Surrogate-model predictions

formula & case & method & remark & result \\
\hline
monoclinic HfO2 & Te-on-O substitution next to H at an interstitial site & surrogate HSE06 & - & pairing energy (Te(O) (q = +2) + H(i) (q = +1) -> (Te(O)–H(i)) (q = +3), positive = bound) 0.1 eV \\
corundum (Al2O3) & Ge-on-Al substitution next to Mn at an interstitial site & ML-predicted HSE06 & - & pairing energy (Ge(Al) (q = +1) + Mn(i) (q = +4) -> (Ge(Al)–Mn(i)) (q = +5), positive = bound) -1.81 eV \\
wurtzite GaN & Li-on-Ga substitution next to an Y-on-Ga substitution & ML-HSE06 & shallow levels aren't counted & E(0/−1) - E_VBM 0.7 eV \\
3C-SiC & Mg(i) migration, q = +2 & ML-estimated r2SCAN & - & migration barrier 2.42 eV \\